Surrogate-model predictions

Q: What does surrogate HSE06 give for Mg occupying one C site immediately neighbouring an extra N atom between lattice sites in 4H-SiC (remark: shallow levels aren't counted)?
A: The -1/-2 thermodynamic level below the CBM is 0.17 eV.

Q: What does ML-HSE06 give for a defect pair of carbon in an interstitial position and vanadium in an interstitial position in sphalerite zinc telluride (remark: shallow levels aren't counted)?
A: The Ec − ε(+/0) is 1.33 eV.

Q: What does estimated HSE06 give for Fe substituting for Zr and Sr substituting for Zr side by side in monoclinic ZrO2 (remark: shallow levels aren't counted)?
A: The depth of the -3/-4 level below the CBM is 1.36 eV.

Q: What does estimated HSE06 give for a cobalt atom at an interstitial site beside substitutional selenium on the silicon sublattice in silicon (remark: shallow levels aren't counted)?
A: The +2/+1 thermodynamic level below the CBM is 1.02 eV.